Machine-learning estimates, not calculations

With estimated DFT-HSE06, we obtain for a complex of a C atom occupying an O lattice site and a native O interstitial in β-gallium oxide (space group #12) a binding energy (positive if they attract) (between neutral defects) of 2.03 eV.
Calculations on Mg on Al's site next to interstitial N in wurtzite AlN (space group P63mc) with ML-estimated DFT-HSE06 yield a binding energy (positive if they attract) (Mg_Al(-1) + N_i(+1) → Mg_Al–N_i(0)) of 1.02 eV.
With estimated DFT-HSE06, we obtain for a complex of a C atom occupying an Al lattice site and a Cu interstitial defect in α-alumina (space group #167) a binding energy (positive if they attract) (Fermi level at the conduction band's bottom) of 4.17 eV.
Calculations on a complex of a Ge atom occupying a Mg lattice site and an I atom occupying an O lattice site in MgO (magnesium oxide) (space group #225) with estimated DFT-HSE06 yield a binding energy (positive if they attract) (Ge_Mg(-2) + I_O(+1) → Ge_Mg–I_O(-1)) of 2.06 eV.
With estimated DFT-HSE06, we obtain for a complex of a Si antisite on the O site and a K interstitial defect in α-quartz silica (space group #154) a binding energy (positive if they attract) (Si_O(-2) + K_i(+1) → Si_O–K_i(-1)) of 3.31 eV.
Calculations on Mo on Ga's site next to interstitial F in wurtzite GaN (space group P63mc) with ML-DFT-HSE06 yield a binding energy (positive if they attract) (Fermi level at the conduction band's bottom) of 0.51 eV.
Calculations on a complex of a N atom occupying a Se lattice site and a Ni atom occupying a Zn lattice site in sphalerite zinc selenide with ML-predicted DFT-HSE06 yield a binding energy (positive if they attract) (N_Se(-1) + Ni_Zn(+1) → N_Se–Ni_Zn(0)) of 0.71 eV.
Calculations on P on Hf's site next to interstitial O in HfO2 (space group Pca21) with ML-estimated DFT-HSE06 yield a binding energy (positive if they attract) (P_Hf(-1) + O_i(-2) → P_Hf–O_i(-3)) of 0.68 eV.
With ML-predicted DFT-HSE06, we obtain for a complex of a Be interstitial defect and a Cl interstitial defect in c-boron nitride a binding energy (positive if they attract) (between neutral defects) of 2.04 eV.
Calculations on a complex of a Ga atom occupying an O lattice site and a Ta atom occupying a Hf lattice site in ordered Hf₀.₅Zr₀.₅O₂ (space group #7) (an ordered alloy) with ML-DFT-HSE06 yield a binding energy (positive if they attract) (Ga_O(-2) + Ta_Hf(+1) → Ga_O–Ta_Hf(-1)) of 1.28 eV.
With estimated DFT-HSE06, we obtain for a complex of an O atom occupying a Ge lattice site and a F interstitial defect in zinc-blende Si₀.₅Ge₀.₅ (an ordered alloy) a binding energy (positive if they attract) (between neutral defects) of 2.35 eV.
With ML-DFT-HSE06, we obtain for a complex of a Sb atom occupying a Si lattice site and a F interstitial defect in 4H-silicon carbide a binding energy (positive if they attract) (Sb_Si(+1) + F_i(-1) → Sb_Si–F_i(0)) of 0.6 eV.
Calculations on a complex of a Fe atom occupying an In lattice site and a F interstitial defect in bixbyite indium oxide (space group #206) with ML-estimated DFT-HSE06 yield a binding energy (positive if they attract) (Fe_In(+1) + F_i(0) → Fe_In–F_i(+1)) of 0.27 eV.
With surrogate DFT-HSE06, we obtain for a complex of a Be atom occupying a Sn lattice site and a S atom occupying an O lattice site in rutile tin dioxide (space group #136) a binding energy (positive if they attract) (Be_Sn(+1) + S_O(+4) → Be_Sn–S_O(+5)) of 5.24 eV.
With ML-estimated DFT-HSE06, we obtain for Si on N's site next to interstitial Na in beta-Si3N4 (space group P63/m) a binding energy (positive if they attract) (between neutral defects) of 3.45 eV.
Calculations on a complex of a substitutional Se dopant and a Co interstitial defect in silicon-I with surrogate DFT-HSE06 yield a binding energy (positive if they attract) (Se_Si(0) + Co_i(0) → Se_Si–Co_i(0)) of 0.63 eV.
Calculations on Ge on Hf's site next to Na on Hf's site in HfSiO4 (space group I41/amd) with ML-predicted DFT-HSE06 yield a binding energy (positive if they attract) (between neutral defects) of 0.64 eV.
With ML-predicted DFT-HSE06, we obtain for As on O's site next to interstitial N in wurtzite BeO (space group P63mc) a binding energy (positive if they attract) (As_O(0) + N_i(0) → As_O–N_i(0)) of 2.52 eV.
With ML-DFT-HSE06, we obtain for W on Zn's site next to a vacancy of Te in ZnTe (space group F-43m) a binding energy (positive if they attract) (W_Zn(+1) + v_Te(+2) → W_Zn–v_Te(+3)) of -0.33 eV.
With ML-DFT-HSE06, we obtain for a complex of a Sb atom occupying a Zr lattice site and a vanadium interstitial defect in baddeleyite (zirconia) a binding energy (positive if they attract) (Sb_Zr(+1) + vanadium_i(+1) → Sb_Zr–vanadium_i(+2)) of 0.15 eV.
Calculations on a complex of a Sc atom occupying a Ge lattice site and a W atom occupying a Ge lattice site in rutile germanium dioxide with ML-predicted DFT-HSE06 yield a binding energy (positive if they attract) (Sc_Ge(-1) + W_Ge(+2) → Sc_Ge–W_Ge(+1)) of 1.16 eV.
Calculations on a complex of a Li atom occupying a Zn lattice site and a Co interstitial defect in wurtzite zinc oxide with surrogate DFT-HSE06 yield a binding energy (positive if they attract) (Li_Zn(-1) + Co_i(+3) → Li_Zn–Co_i(+2)) of 2.36 eV.
With ML-estimated DFT-HSE06, we obtain for a complex of a substitutional Si dopant and a Cr interstitial defect in diamond-cubic germanium a binding energy (positive if they attract) (Si_Ge(0) + Cr_i(0) → Si_Ge–Cr_i(0)) of 0.11 eV.
Calculations on a complex of a Zn atom occupying an Y lattice site and an Y monovacancy in C-type yttrium oxide with estimated DFT-HSE06 yield a binding energy (positive if they attract) (Zn_Y(-1) + v_Y(0) → Zn_Y–v_Y(-1)) of 0.9 eV.
Calculations on a complex of a Be atom occupying a La lattice site and a W atom occupying a La lattice site in rhombohedral lanthanum aluminate (space group #167) with surrogate DFT-HSE06 yield a binding energy (positive if they attract) (Be_La(-2) + W_La(-2) → Be_La–W_La(-4)) of 0.48 eV.
With ML-predicted DFT-HSE06, we obtain for Ag on Zn's site next to Ge on Zn's site in zinc-blende ZnS (space group F-43m) a binding energy (positive if they attract) (Fermi level at the conduction band's bottom) of 0.22 eV.
Calculations on Mo on Ga's site next to N on As's site in zinc-blende GaAs (space group F-43m) with ML-estimated DFT-HSE06 yield a binding energy (positive if they attract) (Mo_Ga(-1) + N_As(0) → Mo_Ga–N_As(-1)) of 0.56 eV.
Calculations on a complex of a Hf atom occupying a W lattice site and a Se atom occupying a S lattice site in 2H-tungsten disulfide with ML-DFT-HSE06 yield a binding energy (positive if they attract) (Hf_W(-1) + Se_S(0) → Hf_W–Se_S(-1)) of 0.04 eV.
Calculations on Ca on Mo's site next to Si on S's site in 2H-MoS2 (space group P63/mmc) with surrogate DFT-HSE06 yield a binding energy (positive if they attract) (Ca_Mo(0) + Si_S(0) + h⁺ → Ca_Mo–Si_S(+1)) of 1.79 eV.
With estimated DFT-HSE06, we obtain for a complex of a Ga atom occupying a La lattice site and a Be interstitial defect in hexagonal lanthanum oxide (space group #164) a binding energy (positive if they attract) (Ga_La(0) + Be_i(0) → Ga_La–Be_i(0)) of 0.96 eV.
Calculations on La on Zr's site next to Se on O's site in ZrSiO4 (space group I41/amd) with ML-DFT-HSE06 yield a binding energy (positive if they attract) (La_Zr(-1) + Se_O(0) → La_Zr–Se_O(-1)) of 0.11 eV.
With ML-estimated DFT-HSE06, we obtain for a complex of a Ti antisite on the O site and a Ni interstitial defect in anatase titanium dioxide a binding energy (positive if they attract) (between neutral defects) of 0.87 eV.